Learned estimates of DFT results for materials that may not exist (not simulated directly).

When a neutral aluminum vacancy defect (Vac(Al)) in Co3IrAl4 in #123 (μ_Al at the Al-rich limit) is calculated with ML-r²SCAN, the formation energy is 3.06 eV.

We ran ML-r²SCAN on Nb9AlZn2Re3Pt in Cmcm and found that its plasma energy is 2.80 eV.

We ran ML-r²SCAN on Sn2Zn2O2TeS in #15 and found that its me* is 0.42 m_0.

When the InP/Al0.5Ga0.5As heterojunction grown on InP(001) is calculated with ML-HSE06 with spin–orbit coupling (remark: this method failed a lab check), the barrier height for electrons going from InP to Al0.5Ga0.5As is 0.40 eV.

When Pnma NiSi(111) on P4/mbm KAlF4(001) is calculated with ML-r²SCAN+rVV10 with HSE06 band edges (remark: this method failed a lab check), the barrier height ΦBn is 5.19 eV.

We ran ML-r²SCAN with HSE06 band edges on Pt3In on BAs(110) (remark: this method failed a lab check) and found that its barrier height ΦBn is 1.42 eV.

We ran ML-r²SCAN on a dilute Co impurity in fcc zinc and found that its heat of solution with respect to the pure elemental solute is 0.34 eV.

We ran ML-r²SCAN with HSE06 band edges on nickel incorporated on the indium sublattice (Ni(In)) in spinel AgIn5S8 (remark: further charges may be stable) and found that its (+/0) defect level above the top of the valence band is 0.52 eV.

When the In0.75Ga0.25As/In0.125Al0.5Ga0.375As0.625P0.375 heterojunction grown on GaAs(001) is calculated with ML-HSE06 with spin–orbit coupling (remark: this method failed a lab check), the barrier height for holes going from In0.75Ga0.25As to In0.125Al0.5Ga0.375As0.625P0.375 is 0.66 eV.

When the (110) surface of MoFe2Si4 in Immm is calculated with ML-r²SCAN, the work function Φ is 4.75 eV.

We ran ML-r²SCAN on Au3GeBi in #74 and found that its formation enthalpy is 0.06 eV per atom.

We ran ML-HSE on Ca5Zn3 in #123 and found that its predicted energy gap is 0.00 eV.

When a CrB-type TaB(010)/spinel ZnCr2O4(100) Schottky contact is calculated with ML-r²SCAN+rVV10 with HSE06 band edges (remark: this method failed a lab check), the barrier height ΦBn is 2.02 eV.

When CaSc2ZrO6 in #146 is calculated with ML-r²SCAN, the bulk modulus is 162 GPa.

We ran ML-r²SCAN on the (10-11) face of AcH3 (actinium trihydride) in #165 (from the bulk band edges) and found that its ionization potential (IP) is 4.26 eV.

We ran ML-r²SCAN with HSE06 band edges on phosphorus incorporated on the silicon sublattice (P(Si)) in Ca4Si2O7F2 in #14 (optimal growth conditions for forming the defect) (remark: further charges may be stable) and found that its defect formation energy at mid-gap is -0.19 eV.